Machine-learning estimates, not calculations

Formula; Theory; Remark; Result
ZrRh3(111) on top of ScPt(111); ML-r2SCAN+rVV10; -; ideal work of separation (W_sep) 3.5 J/m²
Im-3m Ta(100) on F-43m BeS(100); ML-r2SCAN+rVV10; this method failed a lab check: work of separation; ideal work of separation (W_sep) 3.1 J/m²
I4/mmm MoSi2(110) on P-3m1 TiSe2(0001); ML-r2SCAN+rVV10; -; ideal work of separation (W_sep) 1 J/m²
Ir(100) on top of YCu5(10-10); ML-r2SCAN+rVV10; -; ideal work of separation (W_sep) 4.8 J/m²
Ta4AlC3(0001) on top of HgPo(110); ML-r2SCAN+rVV10; -; ideal work of separation (W_sep) 2.7 J/m²
Cd(0001)/TiSi(210) interface; ML-r2SCAN+rVV10; this method has passed no lab check, and failed one on pairs that react; separation work 1.4 J/m²
BaNbO3(100) on top of AgScO2(01-12); ML-r2SCAN+rVV10; this method failed a lab check: work of separation; ideal work of separation (W_sep) 1.4 J/m²
Fd-3m Ge(111) on Fm-3m Li2Te(111); ML-r2SCAN+rVV10; -; ideal work of separation (W_sep) 0.6 J/m²